compound & space group & case & functional & remark & energy of formation for net charge -1 with the electron chemical potential at the VBM [eV] \\
\hline
CdBi₄As₄Se & R3m & neodymium substituting for cadmium (Nd_Cd), growth conditions giving the lowest defect formation energy & ML-r²SCAN+rVV10 with HSE06 band edges & further charges may be stable & 2.66 \\
LaBiCu₂O₂Se₂ & P4mm & fluorine substituting for selenium (F_Se), growth conditions giving the lowest defect formation energy & ML-r²SCAN with HSE06 band edges & further charges may be stable & 3.04 \\
BaGe₄O₉ & P-6c2 & hydrogen at an interstitial site (Hᵢ), growth conditions giving the lowest defect formation energy & ML-r²SCAN with HSE06 band edges & further charges may be stable & 5.82 \\
Ga₆Sb₅Se₆ & P2 & selenium-on-antimony antisite (Se_Sb), growth conditions giving the lowest defect formation energy & ML-r²SCAN with HSE06 band edges & further charges may be stable & 1.90 \\
wurtz-stannite AgCd₂GaS₄ & - & aluminum substituting for gallium (Al_Ga), growth conditions giving the lowest defect formation energy & ML-r²SCAN with HSE06 band edges & further charges may be stable & 3.10 \\
RbBaBi & P4/nmm & interstitial H, in the growth that favours it most & ML-r²SCAN+rVV10 with HSE06 band edges & further charges may be stable & 1.75 \\
CuAlSnSe₄ & I-4 & manganese substituting for copper (Mn_Cu), growth conditions giving the lowest defect formation energy & ML-r²SCAN+rVV10 with HSE06 band edges & further charges may be stable & 2.83 \\
AgZnAlTe₃ & Cm & silicon substituting for aluminum (Si_Al), growth conditions giving the lowest defect formation energy & ML-r²SCAN+rVV10 with HSE06 band edges & further charges may be stable & 2.14 \\
Ag2MgGeTe4 & I-4 & Mg on Ge's site, in the growth that favours it most & ML-r²SCAN+rVV10 with HSE06 band edges & further charges may be stable & 1.89 \\
KCaPS₄ & P2₁/m & thulium substituting for phosphorus (Tm_P), growth conditions giving the lowest defect formation energy & ML-r²SCAN+rVV10 with HSE06 band edges & further charges may be stable & 4.30 \\
SrSe₃S₄ & Pm & fluorine substituting for sulfur (F_S), growth conditions giving the lowest defect formation energy & ML-r²SCAN+rVV10 with HSE06 band edges & further charges may be stable & 1.98 \\
Ag₂Al₂TeS₃ & C2 & hydrogen at an interstitial site (Hᵢ), growth conditions giving the lowest defect formation energy & ML-r²SCAN with HSE06 band edges & further charges may be stable & 3.30 \\
Ag₂Ga₂TeS₃ & C2 & magnesium substituting for gallium (Mg_Ga), growth conditions giving the lowest defect formation energy & ML-r²SCAN+rVV10 with HSE06 band edges & further charges may be stable & 1.59 \\
NbO(AsO₄) & P4/n & hydrogen at an interstitial site (Hᵢ), growth conditions giving the lowest defect formation energy & ML-r²SCAN with HSE06 band edges & further charges may be stable & 5.55 \\
KZn2AlTe4 & I-42m & Te vacancy, in the growth that favours it most & ML-r²SCAN+rVV10 with HSE06 band edges & further charges may be stable & 3.80 \\
AlN & P6₃/mmc & phosphorus substituting for nitrogen (P_N), growth conditions giving the lowest defect formation energy & ML-r²SCAN+rVV10 with HSE06 band edges & further charges may be stable & 9.26 \\
Ga₂₇P₂₆N & P1 & phosphorus self-interstitial (Pᵢ), growth conditions giving the lowest defect formation energy & ML-r²SCAN with HSE06 band edges & further charges may be stable & 4.06 \\
TeO₂ & Pbca & fluorine substituting for oxygen (F_O), growth conditions giving the lowest defect formation energy & ML-r²SCAN+rVV10 with HSE06 band edges & further charges may be stable & 3.69 \\
CuHgInTe₃ & Cm & cobalt substituting for mercury (Co_Hg), growth conditions giving the lowest defect formation energy & ML-r²SCAN with HSE06 band edges & further charges may be stable & 1.12 \\
CuZn2GeSe4 & I-42m & Ge on Zn's site, in the growth that favours it most & ML-r²SCAN with HSE06 band edges & further charges may be stable & 1.61 \\
Sr₂Al₂Hf₂O₉ & Pbcn & hafnium-on-aluminum antisite (Hf_Al), growth conditions giving the lowest defect formation energy & ML-r²SCAN with HSE06 band edges & further charges may be stable & 8.17 \\
RbYS₂ & R-3m & nitrogen substituting for sulfur (N_S), growth conditions giving the lowest defect formation energy & ML-r²SCAN+rVV10 with HSE06 band edges & further charges may be stable & 3.28 \\
chalcopyrite AgInTe₂ & - & vanadium substituting for indium, growth conditions giving the lowest defect formation energy & ML-r²SCAN+rVV10 with HSE06 band edges & further charges may be stable & 1.91 \\
Cu2CdSnS4 & I-42m & Sb on Sn's site, in the growth that favours it most & ML-r²SCAN with HSE06 band edges & further charges may be stable & 2.15 \\